Surrogate-model predictions

hexagonal Ru (0001) covered by tetragonal Zr2Si (101) | ML-estimated r2SCAN+rVV10 | ideal work of separation (W_sep) 4.31 J m⁻²
tetragonal Pt2Si (112) covered by cubic NiAl (110) | ML-estimated r2SCAN+rVV10 | ideal work of separation (W_sep) 3.46 J m⁻²
P-3m1 Zr5Te6(11-20) on Pm-3m Ti3AlC(110) | ML-estimated r2SCAN+rVV10 | ideal work of separation (W_sep) 2.92 J m⁻²
orthorhombic Ag2BaSnS4 (001) covered by hexagonal CdSe (11-20) | ML-estimated r2SCAN+rVV10 | ideal work of separation (W_sep) 0.7 J m⁻²
tetragonal AgInS2 (110) covered by cubic YPtSb (110) | ML-estimated r2SCAN+rVV10 | ideal work of separation (W_sep) 1.4 J m⁻²
BaSO4 (100)–Nb (110) interface | ML-estimated r2SCAN+rVV10 (remark: this method failed a lab check: a work of adhesion's change between two substrates) | separation work 0.86 J m⁻²
rhombohedral NaInSe2 (11-20) covered by tetragonal CdGeAs2 (110) | ML-estimated r2SCAN+rVV10 | ideal work of separation (W_sep) 0.92 J m⁻²
Pm-3m ThRh3(110) on Pnma Cr3C2(101) | ML-estimated r2SCAN+rVV10 | ideal work of separation (W_sep) 4.63 J m⁻²
rhombohedral NiS (11-20) covered by cubic Ag (110) | ML-estimated r2SCAN+rVV10 | ideal work of separation (W_sep) 1.42 J m⁻²
cubic Fe (110) covered by tetragonal TiAl3 (112) | ML-estimated r2SCAN+rVV10 | ideal work of separation (W_sep) 4.11 J m⁻²
Fm-3m Rh2P(111) on Pnma NiGe(011) | ML-estimated r2SCAN+rVV10 | ideal work of separation (W_sep) 2.43 J m⁻²
P-6m2 GaSe(0001) on Fddd InOF(100) | ML-estimated r2SCAN+rVV10 | ideal work of separation (W_sep) 0.38 J m⁻²
cubic RbCl (100) covered by rhombohedral CuRhO2 (01-12) | ML-estimated r2SCAN+rVV10 | ideal work of separation (W_sep) 0.61 J m⁻²
tetragonal AgLaOS (001) covered by orthorhombic Sr3Sn2O7 (100) | ML-estimated r2SCAN+rVV10 | ideal work of separation (W_sep) 1.32 J m⁻²
orthorhombic Na2PtO2 (011) covered by hexagonal NiSb (10-11) | ML-estimated r2SCAN+rVV10 (remark: this method failed a lab check: work of separation) | ideal work of separation (W_sep) 0.94 J m⁻²
rhombohedral NaNO3 (0001) covered by trigonal PtSe2 (0001) | ML-estimated r2SCAN+rVV10 (remark: this method failed a lab check: work of separation) | ideal work of separation (W_sep) 0.19 J m⁻²
α-cristobalite-type SiO2 (101)–Sc (0001) interface | ML-estimated r2SCAN+rVV10 (remark: this method failed a lab check: a work of adhesion's change between two substrates) | separation work 1.57 J m⁻²
tetragonal NbAs (001) covered by cubic Mo3Al2C (100) | ML-estimated r2SCAN+rVV10 | ideal work of separation (W_sep) 4.55 J m⁻²
monoclinic InNbO4 (010) covered by orthorhombic Ni2Ge (001) | ML-estimated r2SCAN+rVV10 (remark: this method failed a lab check: work of separation) | ideal work of separation (W_sep) 1.55 J m⁻²
orthorhombic YGe (010) covered by cubic Co2FeAl (111) | ML-estimated r2SCAN+rVV10 | ideal work of separation (W_sep) 3.16 J m⁻²
orthorhombic YF3 (010) covered by orthorhombic Nb3B4 (001) | ML-estimated r2SCAN+rVV10 (remark: this method failed a lab check: work of separation) | ideal work of separation (W_sep) 0.9 J m⁻²
orthorhombic BaCl2 (100) covered by cubic NaF (100) | ML-estimated r2SCAN+rVV10 | ideal work of separation (W_sep) 0.22 J m⁻²
cubic KBr (110) covered by tetragonal BaHI (001) | ML-estimated r2SCAN+rVV10 | ideal work of separation (W_sep) 0.17 J m⁻²
P-3m1 PtSe2(0001) on C2/c BiO2(100) | ML-estimated r2SCAN+rVV10 (remark: this method failed a lab check: work of separation) | ideal work of separation (W_sep) 0.25 J m⁻²
cubic HgPo (110) covered by tetragonal CuAl2 (211) | ML-estimated r2SCAN+rVV10 | ideal work of separation (W_sep) 1.38 J m⁻²
Fm-3m TaN(100) on P42/mnm Ti2N(210) | ML-estimated r2SCAN+rVV10 | ideal work of separation (W_sep) 3.89 J m⁻²
tetragonal TiH2 (101) covered by tetragonal V3B2 (201) | ML-estimated r2SCAN+rVV10 | ideal work of separation (W_sep) 3.54 J m⁻²
tetragonal CdGeAs2 (100) covered by hexagonal Ti (0001) | ML-estimated r2SCAN+rVV10 (remark: this method failed a lab check: work of separation) | ideal work of separation (W_sep) 3.22 J m⁻²
cubic Dy2O3 (110) covered by rhombohedral NaHF2 (11-20) | ML-estimated r2SCAN+rVV10 | ideal work of separation (W_sep) 1.48 J m⁻²
orthorhombic Gd3GaO6 (110) covered by monoclinic HfSe3 (001) | ML-estimated r2SCAN+rVV10 | ideal work of separation (W_sep) 0.58 J m⁻²
I-42d AgGaS2(110) on R-3m RbTmO2(10-11) | ML-estimated r2SCAN+rVV10 | ideal work of separation (W_sep) 0.83 J m⁻²
Pm-3m TmMg(100) on Fm-3m DyH2(110) | ML-estimated r2SCAN+rVV10 | ideal work of separation (W_sep) 1.6 J m⁻²